TaAl3Mo2WC8 in Cmcm, orthorhombic / ML-DFT (r2SCAN) / atomization energy per atom: 6.70 eV per atom
InMo3O6 in P1, triclinic / ML-DFT (r2SCAN) / atomization energy per atom: 5.45 eV per atom
CsBa2GaSe4 in Cmc2_1, orthorhombic / ML-DFT (r2SCAN) / atomization energy per atom: 3.96 eV per atom
Mn2Ni8Ga3Zn2Si in R3m, rhombohedral / ML-DFT (r2SCAN) / atomization energy per atom: 4.07 eV per atom
HfZrO2 in P-6 / ML-DFT (r2SCAN) / atomization energy per atom: 7.33 eV per atom
ScNi4Au in F-43m, cubic / ML-DFT (r2SCAN) / atomization energy per atom: 4.73 eV per atom
TiPaO4 in P2_1/c, monoclinic / ML-DFT (r2SCAN) / atomization energy per atom: 7.29 eV per atom
CaRuMo3 in Pm-3m, cubic / ML-DFT (r2SCAN) / atomization energy per atom: 4.84 eV per atom
Cs2InCeTe4 in P2/m, monoclinic / ML-r2SCAN+rVV10 / atomization energy per atom: 3.55 eV per atom
YFe13Si2C3 in P2_1/m, monoclinic / ML-DFT (r2SCAN) / atomization energy per atom: 5.18 eV per atom
Hf3Te2 in Pm-3m, cubic / ML-r2SCAN+rVV10 / atomization energy per atom: 5.64 eV per atom
NaPaO3 in R-3, rhombohedral / ML-DFT (r2SCAN) / atomization energy per atom: 6.39 eV per atom
BiRuLa5 in P1, triclinic / ML-r2SCAN+rVV10 / atomization energy per atom: 4.84 eV per atom
AuF in Cmcm, orthorhombic / ML-DFT (r2SCAN) / atomization energy per atom: 2.90 eV per atom
ScCu17Ag in R3m, rhombohedral / ML-DFT (r2SCAN) / atomization energy per atom: 3.84 eV per atom
Y15Co2Ru5Pt9 in Cmcm, orthorhombic / ML-DFT (r2SCAN) / atomization energy per atom: 5.87 eV per atom
AlRu4P12 in Im-3, cubic / ML-DFT (r2SCAN) / atomization energy per atom: 4.64 eV per atom
Hf2In2FeC4 in P-42_1c, tetragonal / ML-DFT (r2SCAN) / atomization energy per atom: 6.01 eV per atom
B5In in C2/m / ML-DFT (r2SCAN) / atomization energy per atom: 5.60 eV per atom
Ti2VIrPd2S12 in Cm, monoclinic / ML-r2SCAN+rVV10 / atomization energy per atom: 4.63 eV per atom
SrCa2As2 in Pnma, orthorhombic / ML-r2SCAN+rVV10 / atomization energy per atom: 3.82 eV per atom
Y2Pd4Zn3 in Cmce / ML-DFT (r2SCAN) / atomization energy per atom: 3.97 eV per atom
Nb2SiO7 in P-1, triclinic / ML-r2SCAN+rVV10 / atomization energy per atom: 6.81 eV per atom
Au3RhSe8 in C2/m, monoclinic / ML-r2SCAN+rVV10 / atomization energy per atom: 3.42 eV per atom
BaGe3S4 in Pm, monoclinic / ML-r2SCAN+rVV10 / atomization energy per atom: 4.17 eV per atom
Lu3BiSc4O6Se2 in R-3m, rhombohedral / ML-DFT (r2SCAN) / atomization energy per atom: 6.29 eV per atom
Rb3AmZrTiAs2O12 in P-1, triclinic / ML-DFT (r2SCAN) / atomization energy per atom: 5.17 eV per atom
Sc3ZnGe in Cmcm, orthorhombic / ML-DFT (r2SCAN) / atomization energy per atom: 4.00 eV per atom
BaCa6Zn3Cu4Ag in Immm / ML-DFT (r2SCAN) / atomization energy per atom: 2.62 eV per atom
Ag2CdSnCa2Se2 in Fmm2, orthorhombic / ML-DFT (r2SCAN) / atomization energy per atom: 3.32 eV per atom
MgHg2ZnS4 in I-42m / ML-r2SCAN+rVV10 / atomization energy per atom: 2.88 eV per atom
NaHf8Zr4N16 in R-3m, rhombohedral / ML-DFT (r2SCAN) / atomization energy per atom: 6.99 eV per atom